Learned estimates of DFT results for possibly hypothetical materials (not calculations)

ML-DFT (r2SCAN) gives ZrFe15P64 (space group C2) an effective mass of holes of 4 m_0.
ML-hybrid DFT (HSE06) predicts that PtMo6MnSr2O17 (space group I4/m) has a predicted bandgap energy of 1.3 eV.
ML-DFT (r2SCAN) gives the (103) surface of K2OsO2F4 (space group I4/mmm) an ionization potential (IP) of 5.8 eV.
ML-r²SCAN+rVV10 predicts that Cmcm Nb2B3(010) on top of Pnma Cd2GeAs4(001) (remark: this method failed a lab check) has a work of separation of 2.6 J m⁻².
ML-r²SCAN with HSE06 band edges gives an Y5Si3/ZnS(001) Schottky contact (remark: this method failed a lab check) a φ_Bn of 0.8 eV.
ML-HSE06+SOC gives the Sn0.0625Ge0.9375/Mg0.125Zn0.875Se heterojunction grown on Ge(110) (remark: this method failed a lab check) a conduction band offset ΔE_c (positive if lower in the first layer) of 0.2 eV.
ML-DFT (r2SCAN) predicts that amorphous In6Ge25Se69 (remark: a learned potential made the glass) has a static dielectric constant of 9.
ML-hybrid DFT (HSE06) gives TcEuBr6 (space group P-31m) a predicted bandgap energy of 0.5 eV.
ML-DFT (r2SCAN) gives amorphous Pb9Ge57Se34 (remark: a learned potential made the glass) a static dielectric constant of 26.
ML-DFT (r2SCAN) gives Re9Ir (space group Amm2) a predicted bandgap energy of 0.0 eV.
ML-DFT (r2SCAN) gives PdCs2Te2(100) (space group Pbam) a surface formation energy of 0.2 J m⁻².
ML-GW (G₀W₀@r²SCAN) predicts that β1-ThK2F6 has a predicted bandgap energy of 11.2 eV.
ML-hybrid DFT (HSE06) predicts that amorphous Zn0.51Si0.49O1.029N0.307 (remark: a learned potential made the glass) has a predicted band gap including tail states of 3.7 eV.
ML-DFT (r2SCAN) predicts that lanthanum hydride oxide (LaHO) (space group P4/nmm) has a r2SCAN-calculated ε_inf of 4.6.
ML-r²SCAN+U predicts that VTiO4 (space group Pm) has a bulk elastic modulus of 164 GPa.
ML-HSE06+SOC gives the AlP0.125As0.875/In0.5625Ga0.4375As0.125P0.875 heterojunction grown on GaAs(001) (remark: this method failed a lab check) a conduction band offset ΔE_c (positive if lower in the first layer) of 0.0 eV.